Estimated by a model fitted to DFT

1. hexagonal La2O3, As atom occupying a La lattice site complexed with an O monovacancy: ML-estimated HSE06 (remark: shallow levels aren't counted) transition level above valence band (-3/-4) 4.62 eV